Estimated by a model fitted to DFT

Formula & Symmetry & Case & Theory & Result \\
\hline
β-Si3N4 & P63/m & Hf on Si's site next to a vacancy of N & ML-predicted DFT-HSE06 & association energy (> 0 is attractive) for (Hf$_\text{Si}$-Va$_\text{N}$)$^{•}$ formed from Hf$_\text{Si}^{×}$ + Va$_\text{N}^{•}$ 1.27 eV \\
cubic indium oxide & - & vacant In site paired with a vacant In site (Va$_\text{In}$–Va$_\text{In}$) & estimated DFT-HSE06 & association energy (> 0 is attractive) for Fermi level at the host's own trapped hole's level 0.28 eV \\